Machine-learning estimates, not calculations

{"formula": "rutile TiO2", "case": "Si substituting for Ti and Na occupying one Ti site on neighbouring sites", "xc": "ML-predicted HSE06", "binding energy (positive if they attract) (Fermi level at the host's own trapped hole's level) [eV]": 0.38}
{"formula": "alpha-quartz GeO2", "sg": "P3121", "case": "Ni at an interstitial site with a single Si atom replacing Ge as its nearest neighbour", "xc": "estimated HSE06", "energy released by the reaction Si_Ge(0) + Ni_i(+1) → Si_Ge–Ni_i(+1) [eV]": -0.02}
{"formula": "zinc-blende ZnSe", "sg": "F-43m", "case": "As_Se-O_i pair", "xc": "surrogate HSE06", "binding energy (positive if they attract) (As_Se(-1) + O_i(0) → As_Se–O_i(-1)) [eV]": 0.19}
{"formula": "crystalline InGaZnO4, with Ga and Zn ordered in rows", "case": "nearest-neighbor pair of a Sr_In substitution and sulfur in place of one oxygen atom", "xc": "ML-HSE06", "energy released by the reaction S_O(+4) + Sr_In(-1) → S_O–Sr_In(+3) [eV]": 1.91}
{"formula": "wurtzite AlN", "sg": "P63mc", "case": "Ga on N's site next to a vacancy of Al", "xc": "ML-HSE06", "binding energy (positive if they attract) (between neutral defects) [eV]": 6.32}
{"formula": "CuAu-I ordered InGaAs2", "sg": "P-4m2", "case": "nearest-neighbour configuration of the N_i defect and a single Na atom replacing In, an ordered alloy", "xc": "ML-estimated HSE06", "energy lowering upon pairing, Na_In(-1) + N_i(+1) → Na_In–N_i(0) [eV]": 1.16}
{"formula": "orthorhombic Si2N2O", "case": "nearest-neighbour configuration of Zr on the Si sublattice and the Be-on-Si substitution", "xc": "ML-estimated HSE06", "binding energy of the 0 complex [eV]": 0.81}
{"formula": "monoclinic HfO2", "sg": "P21/c", "case": "substitutional silicon on the hafnium sublattice beside nickel on the hafnium site", "xc": "surrogate HSE06", "binding energy in the neutral charge state [eV]": 0.75}
{"formula": "rutile SnO2", "case": "Mg on Sn's site next to Sr on Sn's site", "xc": "surrogate HSE06", "binding energy (positive if they attract) (Fermi level at the valence band's top) [eV]": 1.37}
{"formula": "monoclinic ZrO2", "case": "Ca on the Zr site next to a W atom occupying a Zr site", "xc": "estimated HSE06", "defect-pair binding energy for Ca_Zr(0) + W_Zr(+2) + h⁺ → Ca_Zr–W_Zr(+3) [eV]": 0.37}
{"formula": "zinc-blende SiGe", "case": "Mg on Ge's site next to O on Ge's site, an ordered alloy", "xc": "surrogate HSE06", "complex binding energy with E_F at the conduction band's bottom [eV]": 0.81}
{"formula": "cubic Y2O3", "sg": "Ia-3", "case": "Be_Y-Hf_Y complex", "xc": "ML-estimated HSE06", "binding energy (positive if they attract) (Be_Y(0) + Hf_Y(+1) → Be_Y–Hf_Y(+1)) [eV]": 0.26}
{"formula": "zinc-blende GaSb", "sg": "F-43m", "case": "Al_Ga-K_i pair", "xc": "ML-estimated HSE06", "binding energy with the Fermi level at the valence band's top [eV]": 0.03}
{"formula": "silicon", "case": "Se on Si's site next to interstitial Fe", "xc": "surrogate HSE06", "binding energy at E_F = mid-gap [eV]": 0.26}
{"formula": "α-Al2O3", "sg": "R-3c", "case": "Ge at a site normally held by Al and the Se_O substitutional defect on neighbouring sites", "xc": "ML-HSE06", "energy released by the reaction Ge_Al(+1) + Se_O(0) → Ge_Al–Se_O(+1) [eV]": 0.5}
{"formula": "MgO", "sg": "Fm-3m", "case": "Na_Mg-Sr_Mg complex", "xc": "ML-estimated HSE06", "defect-pair binding energy for Na_Mg(0) + Sr_Mg(0) → Na_Mg–Sr_Mg(0) [eV]": 0.4}